Estimates, from a fitted model

# ML-estimated forbidden gap [eV]; ML-estimated bulk modulus B [GPa]; ML-estimated formation enthalpy [eV/at.]; ML-estimated total thermal conductivity [W/(m K)]; ML-estimated modulus of rigidity [GPa]
P0.6Ge0.4 = 1.20 46.1 -0.10 9.7 34.3
Sr0.98Cd0.02O = 5.49 92 -3.03 6.1 57
Se0.03S1.97O5F2 = 6.68 10.2 -1.47 1.77 5.7
In0.05Ga0.95N = 3.06 192 -0.68 47.0 110
Nd3ScTe6 = 0.48 56 -1.62 0.85 27.8
GaC0.1N0.9 = 3.03 193 -0.64 26.1 112
Zn0.7Cd0.3Se = 2.29 60 -0.81 3.53 23.4
Na3La3Al2Si3Te15 = 1.57 26.1 -0.92 0.61 13.0
Cs2PdN2O7 = 2.69 19.5 -0.94 1.24 8.1
Ce4SmHS8 = 1.82 69 -2.23 1.02 33.0
Ta4Sb4H12S19N2 (P-1) = 1.89 17.5 -0.49 1.11 11.7
Lu(SbS2)3 = 1.35 36.5 -0.76 0.94 20.1
Sb2Se2.8S0.2 = 1.16 29.4 -0.26 0.79 14.0
LiSc(SeO3)2 = 5.52 40.9 -1.96 2.08 24.6
PbBi0.2Sb1.8Te4 = 0.23 39.0 -0.20 0.88 20.0
Ti3N4 = 0.89 252 -1.55 7.1 153
Cs0.4K0.6SbSe2 = 1.63 16.5 -0.73 0.68 9.0
Cu2Sn0.48Si0.52S3 = 1.53 78 -0.50 1.51 30.2
Ag2Cd3Se4 = 1.22 48.4 -0.49 0.88 14.2
AgHgIO = 2.27 32.7 -0.41 0.61 8.9
RbTa0.1Nb2.9CuCl9 = 1.21 27.7 -1.53 0.97 15.0
Cu4Al6O12Te = 2.89 135 -2.44 3.61 50
Zn4O3S = 2.87 117 -1.59 10.6 39.8
Na3TlS3 = 2.13 22.2 -0.90 0.90 11.5